Learned estimates of DFT results for materials that may not exist (not first-principles results)

According to ML-r2SCAN meta-GGA, amorphous tellurium aluminum strontium oxide (Al/(Te+Al+Sr) = 0.32, Sr/(Te+Al+Sr) = 0.13) (remark: a learned potential made the glass) has a low-frequency dielectric constant of 13.4.

According to ML-r2SCAN meta-GGA, amorphous In63Nb37 oxide (remark: a learned potential made the glass) has a low-frequency dielectric constant of 19.4.

At the ML-r2SCAN meta-GGA level, amorphous hafnium zirconium niobium oxide (Zr/(Hf+Zr+Nb) = 0.38, Nb/(Hf+Zr+Nb) = 0.09) (remark: a learned potential made the glass) shows a low-frequency dielectric constant of 21.5.

At the ML-r2SCAN meta-GGA level, amorphous zinc silicon magnesium tin oxide (Si/(Zn+Si+Mg+Sn) = 0.22, Mg/(Zn+Si+Mg+Sn) = 0.16, Sn/(Zn+Si+Mg+Sn) = 0.08) (remark: a learned potential made the glass) shows a low-frequency dielectric constant of 10.4.

According to ML-r2SCAN meta-GGA, amorphous boron zirconium titanium hafnium oxide (Zr/(B+Zr+Ti+Hf) = 0.23, Ti/(B+Zr+Ti+Hf) = 0.21, Hf/(B+Zr+Ti+Hf) = 0.14) (remark: a learned potential made the glass) has a low-frequency dielectric constant of 13.9.

At the ML-r2SCAN meta-GGA level, amorphous boron magnesium oxide (Mg/(B+Mg) = 0.48) (remark: a learned potential made the glass) shows a low-frequency dielectric constant of 6.81.

According to ML-r2SCAN meta-GGA, amorphous indium magnesium gallium oxide (In₀.₇₆Mg₀.₁₅Ga₀.₀₉O₁.₄₂₅) (remark: a learned potential made the glass) has a low-frequency dielectric constant of 15.0.

According to ML-r2SCAN meta-GGA, a-SiBMgON (24 at.% Si, 9.3 at.% B, 8.8 at.% Mg, 32.4 at.% O and 25.5 at.% N) (remark: a learned potential made the glass) has a low-frequency dielectric constant of 6.89.

At the ML-r2SCAN meta-GGA level, amorphous silicon boron aluminum zirconium oxide (B/(Si+B+Al+Zr) = 0.16, Al/(Si+B+Al+Zr) = 0.14, Zr/(Si+B+Al+Zr) = 0.06) (remark: a learned potential made the glass) shows a low-frequency dielectric constant of 4.52.

According to ML-r2SCAN meta-GGA, amorphous zirconium yttrium barium scandium oxide (Y/(Zr+Y+Ba+Sc) = 0.2, Ba/(Zr+Y+Ba+Sc) = 0.16, Sc/(Zr+Y+Ba+Sc) = 0.08) (remark: a learned potential made the glass) has a low-frequency dielectric constant of 19.9.

According to ML-r2SCAN meta-GGA, a-Lu-H-N (25 at.% H and 14 at.% N, balance Lu, 2.014 g/cc) (remark: a learned potential made the glass) has a low-frequency dielectric constant of 14.4.

At the ML-r2SCAN meta-GGA level, a-Si:H (25 at.% H, 1.953 g/cc) (remark: a learned potential made the glass) shows a low-frequency dielectric constant of 11.7.

According to ML-r2SCAN meta-GGA, amorphous Ga50Sb25S25 (remark: a learned potential made the glass) has a low-frequency dielectric constant of 20.8.

According to ML-r2SCAN meta-GGA, a-Si-H-C-O (26 at.% H, 25 at.% C and 6 at.% O, balance Si, 2.338 g/cc) (remark: a learned potential made the glass) has a low-frequency dielectric constant of 8.9.

According to ML-r2SCAN meta-GGA, a-Se-Ge-Ga-As (30 at.% Ge, 18 at.% Ga and 12 at.% As, balance Se) (remark: a learned potential made the glass) has a low-frequency dielectric constant of 17.6.

According to ML-r2SCAN meta-GGA, amorphous As24Si33Te43 (remark: a learned potential made the glass) has a low-frequency dielectric constant of 13.1.

At the ML-r2SCAN meta-GGA level, a-SiCaBaON (26.1 at.% Si, 12.6 at.% Ca, 6.3 at.% Ba, 23.1 at.% O and 31.9 at.% N) (remark: a learned potential made the glass) shows a low-frequency dielectric constant of 11.4.

At the ML-r2SCAN meta-GGA level, amorphous aluminum lanthanum gallium magnesium oxide (La/(Al+La+Ga+Mg) = 0.24, Ga/(Al+La+Ga+Mg) = 0.15, Mg/(Al+La+Ga+Mg) = 0.06) (remark: a learned potential made the glass) shows a low-frequency dielectric constant of 13.0.

At the ML-r2SCAN meta-GGA level, a-IGTO (Sn:In:Ga = 48:46:6) (remark: a learned potential made the glass) shows a low-frequency dielectric constant of 15.3.

According to ML-r2SCAN meta-GGA, a-Ti-Te-O (cation ratio Ti:Te = 79:21) (remark: a learned potential made the glass) has a low-frequency dielectric constant of 28.1.

At the ML-r2SCAN meta-GGA level, amorphous Hf49Al48Si3 oxide (remark: a learned potential made the glass) shows a low-frequency dielectric constant of 13.7.

At the ML-r2SCAN meta-GGA level, amorphous silicon indium gallium aluminum oxide (In/(Si+In+Ga+Al) = 0.29, Ga/(Si+In+Ga+Al) = 0.27, Al/(Si+In+Ga+Al) = 0.12) (remark: a learned potential made the glass) shows a low-frequency dielectric constant of 9.3.

At the ML-r2SCAN meta-GGA level, amorphous bismuth tantalum oxide (Bi₀.₉Ta₀.₁O₁.₆) (remark: a learned potential made the glass) shows a low-frequency dielectric constant of 27.2.

At the ML-r2SCAN meta-GGA level, amorphous Al75Zr14Ti11 oxide (remark: a learned potential made the glass) shows a low-frequency dielectric constant of 12.2.

According to ML-r2SCAN meta-GGA, amorphous Zn63W20In11La6 oxide (remark: a learned potential made the glass) has a low-frequency dielectric constant of 15.3.

According to ML-r2SCAN meta-GGA, amorphous Al41Zr39Mg20 oxide (remark: a learned potential made the glass) has a low-frequency dielectric constant of 14.9.

According to ML-r2SCAN meta-GGA, amorphous Ca6Se94 (remark: a learned potential made the glass) has a low-frequency dielectric constant of 8.9.

At the ML-r2SCAN meta-GGA level, amorphous hafnium niobium silicon tantalum oxide (Nb/(Hf+Nb+Si+Ta) = 0.29, Si/(Hf+Nb+Si+Ta) = 0.27, Ta/(Hf+Nb+Si+Ta) = 0.02) (remark: a learned potential made the glass) shows a low-frequency dielectric constant of 13.3.

According to ML-r2SCAN meta-GGA, amorphous zinc indium tungsten oxide (In/(Zn+In+W) = 0.27, W/(Zn+In+W) = 0.13) (remark: a learned potential made the glass) has a low-frequency dielectric constant of 15.7.

According to ML-r2SCAN meta-GGA, a-Ge₀.₈₃₁N₀.₁₆₉:H (11 at.% H, 2.318 g/cc) (remark: a learned potential made the glass) has a low-frequency dielectric constant of 20.2.

At the ML-r2SCAN meta-GGA level, amorphous zinc gallium tin indium oxide (Ga/(Zn+Ga+Sn+In) = 0.16, Sn/(Zn+Ga+Sn+In) = 0.15, In/(Zn+Ga+Sn+In) = 0.08) (remark: a learned potential made the glass) shows a low-frequency dielectric constant of 13.6.

According to ML-r2SCAN meta-GGA, a-AlLiON (39.1 at.% Al, 2.5 at.% Li, 55.5 at.% O and 2.9 at.% N) (remark: a learned potential made the glass) has a low-frequency dielectric constant of 8.5.